melt-quenched amorphous S0.76Ge0.18Sb0.06; an ML model of a learned potential; mass density: 2.5 g cm⁻³
orthorhombic Rh2TcMn6 intermetallic [C222, orthorhombic], (021) surface plane; ML-r2SCAN meta-GGA; surface formation energy: 2.1 J/m²
two-layer Mg3Ti2O5(OH)4 (bulk space group 185); ML-r2SCAN+rVV10 (remark: this method failed a lab check); W_sep: 0.54 J/m²
orthorhombic potassium beryllium arsenide KBeAs [Pnma, orthorhombic]; ML-r2SCAN meta-GGA; effective mass of a hole (m*_h): 0.7 m_e
Al0.4375In0.5625P/AlAs heterostructure (substrate: In0.375Ga0.625As(001)); ML-HSE06 + SOC (remark: this method failed a lab check); valence band discontinuity ΔE_v (positive if higher in In0.5625Al0.4375P): -0.2 eV
amorphous Hf0.8Sc0.2O1.9 on GaAs; ML-r2SCAN with hybrid band edges (remark: a learned potential made the glass; this method failed a lab check); ΔE_c (Hf0.8Sc0.2O1.9 minus GaAs): 2.1 eV
cubic Zr6CrPb intermetallic [Pm-3, cubic]; ML-r2SCAN meta-GGA; bulk modulus K: 94 GPa
YZrP [P4/nmm]; ML-DFT (PBEsol); shear modulus of elasticity: 59 GPa
a-HfO2/Mg3Ti interface; ML-r2SCAN meta-GGA (remark: a learned potential made the glass; this method failed a lab check); effective work function: 3.3 eV
amorphous Al57La31Ti12 oxide; ML-r2SCAN meta-GGA (remark: a learned potential made the glass); formation energy: -3.3 eV atom⁻¹
monoclinic platinum titanium oxide Pt2TiO6 [C2/m, monoclinic], (31-1) surface plane; ML-r2SCAN meta-GGA; Cl adsorption energy (r2SCAN): -0.4 eV
rhombohedral thallium lutetium telluride TlLuTe2 [R-3m, rhombohedral], Mg_Lu defect; ML-r2SCAN+rVV10 with HSE06 band edges (remark: further charges may be stable); (0/-) CTL above the VBM: 0.0 eV
melt-quenched amorphous silicon boron barium oxynitride (B/(Si+B+Ba) = 0.08, Ba/(Si+B+Ba) = 0.07, N/(N+O) = 0.36); ML-r2SCAN meta-GGA (remark: a learned potential made the glass); zero-frequency dielectric constant: 6.2
monoclinic magnesium zinc selenide MgZn2Se3 [Cc, monoclinic], Cu_Zn defect, at the chemical potential limit most favorable to the defect; ML-r2SCAN with HSE06 band edges (remark: further charges may be stable); ΔH_f (E_F = E_VBM + E_g/2): 0.3 eV
hexagonal Zn4W3Mo2N10H2 [P6_3/mmc, hexagonal]; ML-r2SCAN+rVV10; shear modulus of elasticity: 124 GPa
monoclinic actinium tantalum oxide AcTaO4 [P2/c, monoclinic], V_O⁰ defect, O-rich; ML-r2SCAN meta-GGA; E_f: 6.4 eV